Surrogate-model predictions

Compound & Theory & Remark & Work of separation [J/m²] \\
\hline
cubic SrS (100) covered by orthorhombic CoB (001) & surrogate r2SCAN+rVV10 & this method failed a lab check: work of separation & 1.1 \\
tetragonal MoO$_2$ (001) covered by tetragonal In (110) & surrogate r2SCAN+rVV10 & - & 1.1 \\
rhombohedral KErS$_2$ (10-14) covered by W (110) (Im-3m) & surrogate r2SCAN+rVV10 & this method failed a lab check: work of separation & 1.4 \\
hexagonal Ti$_3$SiC$_2$ (0001) covered by hexagonal Mg (0001) & surrogate r2SCAN+rVV10 & - & 3 \\
I4/mmm NbPd3(001) on F-43m ZrCoBi(100) & surrogate r2SCAN+rVV10 & this method failed a lab check: work of separation & 3.5 \\
cubic GaSb (110) covered by cubic SrF$_2$ (111) & surrogate r2SCAN+rVV10 & - & 0.3 \\
orthorhombic NiB (111) covered by hexagonal AuSn (0001) & surrogate r2SCAN+rVV10 & - & 2.1 \\
tetragonal InGaP$_2$ (100) [zincblende (110)] covered by monoclinic LaTaO$_4$ (100) & surrogate r2SCAN+rVV10 & - & 0.9 \\